Surrogate-model predictions

We ran ML-estimated HSE06 on a nearest-neighbor pair of Ta replacing a Si atom and Li substituting for Si in beta-Si3N4 (remark: shallow levels aren't counted) and found that its -1/-2 level relative to the VBM is 1.96 eV.
We ran surrogate HSE06 on Te substituting for Si with the Ni_Si substitutional defect as its nearest neighbour in 4H-SiC (space group P63mc) (remark: shallow levels aren't counted) and found that its transition level above valence band (-1/-2) is 3.01 eV.
We ran ML-estimated HSE06 on the F_O-V_O pair in rock-salt MgO (remark: shallow levels aren't counted) and found that its ε(+2/+1) − E_V is 3.3 eV.
We ran ML-estimated HSE06 on a nearest-neighbor pair of a vacant aluminum site and yttrium replacing an aluminum atom in θ-Al2O3 (remark: shallow levels aren't counted) and found that its E(+1/0) − E_VBM is 0.68 eV.
When the first-neighbour pair formed by a single O interstitial and the Se_O substitutional defect in low quartz (SiO2) is calculated with estimated HSE06 (remark: shallow levels aren't counted), the transition level above valence band (+2/+1) is 0.84 eV.
We ran surrogate HSE06 on Ge substituting for Al with Nb at a site normally held by Al as its nearest neighbour in 2H-AlN (remark: shallow levels aren't counted) and found that its energy of the +2/+1 transition above the valence band top is 3.3 eV.
We ran ML-HSE06 on the Se_O substitutional defect immediately neighbouring the Al-on-Hf substitution in monoclinic HfO2 (remark: shallow levels aren't counted) and found that its +1/-1 charge-state transition energy above the VBM is 2.26 eV.
We ran ML-HSE06 on Be on Zr's site next to Ga on Zr's site in monoclinic ZrO2 (space group P21/c) (remark: shallow levels aren't counted) and found that its transition level above valence band (-1/-3) is 1.88 eV.
We ran estimated HSE06 on Li replacing a Hf atom paired with Ta on the Hf site in HfZrO4 (space group Pc) (an ordered alloy) (remark: shallow levels aren't counted) and found that its -3/-4 ionization level above the VBM is 5.47 eV.
When a nearest-neighbor pair of Y in place of one Ga atom and substitutional Na on the Ga sublattice in wurtzite GaN is calculated with estimated HSE06 (remark: shallow levels aren't counted), the ε(-1/-2) − E_V is 1.15 eV.